Machine-learning estimates for materials that may not exist (not simulated directly).

We ran ML-HSE06 with spin–orbit coupling on the junction between InAs and InₓAl₁₋ₓAs (x = 0.5), coherently strained to (001)-oriented GaSb (remark: this method failed a lab check) and found that its ΔEc (In₀.₅Al₀.₅As relative to InAs) is 0.6 eV. When the junction between AlP and Al₀.₃₁₂₅Ga₀.₆₈₇₅As₀.₅Sb₀.₅, coherently strained to (110)-oriented InP is calculated with ML-HSE06 with spin–orbit coupling (remark: this method failed a lab check), the ΔEc (Al₀.₃₁₂₅Ga₀.₆₈₇₅As₀.₅Sb₀.₅ relative to AlP) is 0.5 eV. When the junction between Zn₀.₁₈₇₅Cd₀.₀₆₂₅Mg₀.₇₅Te and HgₓMg₁₋ₓTe (x = 0.4375), coherently strained to (001)-oriented MgTe is calculated with ML-HSE06 with spin–orbit coupling (remark: this method failed a lab check), the ΔEc (Hg₀.₄₃₇₅Mg₀.₅₆₂₅Te relative to Zn₀.₁₈₇₅Cd₀.₀₆₂₅Mg₀.₇₅Te) is -0.9 eV. We ran ML-HSE06 with spin–orbit coupling on the junction between GaAs and Al₀.₃₇₅Ga₀.₆₂₅As₀.₉₃₇₅P₀.₀₆₂₅, coherently strained to (001)-oriented In₀.₂₅Ga₀.₇₅As (remark: this method failed a lab check) and found that its ΔEc (Al₀.₃₇₅Ga₀.₆₂₅As₀.₉₃₇₅P₀.₀₆₂₅ relative to GaAs) is 0.3 eV. We ran ML-HSE06 with spin–orbit coupling on the junction between Al₀.₆₂₅Ga₀.₃₇₅As₀.₈₇₅Sb₀.₁₂₅ and ZnₓCd₁₋ₓS (x = 0.1875), coherently strained to (110)-oriented Ge (remark: this method failed a lab check) and found that its ΔEc (Zn₀.₁₈₇₅Cd₀.₈₁₂₅S relative to Al₀.₆₂₅Ga₀.₃₇₅As₀.₈₇₅Sb₀.₁₂₅) is -0.8 eV. We ran ML-HSE06 with spin–orbit coupling on the junction between AlₓGa₁₋ₓAs (x = 0.3125) and AlₓGa₁₋ₓAs (x = 0.75), coherently strained to (001)-oriented In₀.₀₆₂₅Al₀.₉₃₇₅P (remark: this method failed a lab check) and found that its ΔEc (Al₀.₇₅Ga₀.₂₅As relative to Al₀.₃₁₂₅Ga₀.₆₈₇₅As) is -0.3 eV. When Al0.25Ga0.75P/AlAs0.625P0.375 on GaAs(001) is calculated with ML-HSE06 with spin–orbit coupling (remark: this method failed a lab check), the ΔEc (AlAs₀.₆₂₅P₀.₃₇₅ relative to Al₀.₂₅Ga₀.₇₅P) is 0.0 eV. When the junction between AlₓGa₁₋ₓN (x = 0.8125) and InₓAl₁₋ₓN (x = 0.25), coherently strained to (0001)-oriented ZnO is calculated with ML-HSE06 with spin–orbit coupling (remark: this method failed a lab check), the ΔEc (In₀.₂₅Al₀.₇₅N relative to Al₀.₈₁₂₅Ga₀.₁₈₇₅N) is -0.8 eV. We ran ML-HSE06 with spin–orbit coupling on the junction between In₀.₁₈₇₅Al₀.₈₁₂₅As₀.₉₃₇₅Sb₀.₀₆₂₅ and InAs, coherently strained to (001)-oriented InP (remark: this method failed a lab check) and found that its ΔEc (InAs relative to In₀.₁₈₇₅Al₀.₈₁₂₅As₀.₉₃₇₅Sb₀.₀₆₂₅) is -1.0 eV. We ran ML-HSE06 with spin–orbit coupling on the junction between InₓGa₁₋ₓAs (x = 0.0625) and ZnSe, coherently strained to (001)-oriented GaAs (remark: this method failed a lab check) and found that its ΔEc (ZnSe relative to In₀.₀₆₂₅Ga₀.₉₃₇₅As) is 0.2 eV. When the junction between InₓAl₁₋ₓP (x = 0.0625) and AlₓGa₁₋ₓP (x = 0.3125), coherently strained to (110)-oriented GaAs is calculated with ML-HSE06 with spin–orbit coupling (remark: this method failed a lab check), the ΔEc (Al₀.₃₁₂₅Ga₀.₆₈₇₅P relative to In₀.₀₆₂₅Al₀.₉₃₇₅P) is 0.2 eV. We ran ML-HSE06 with spin–orbit coupling on the junction between AlP₁₋ₓSbₓ (x = 0.25) and Si₁₋ₓGeₓ (x = 0.21875), coherently strained to (001)-oriented GaAs (remark: this method failed a lab check) and found that its ΔEc (Si₀.₇₈₁₂₅Ge₀.₂₁₈₇₅ relative to AlP₀.₇₅Sb₀.₂₅) is -0.3 eV.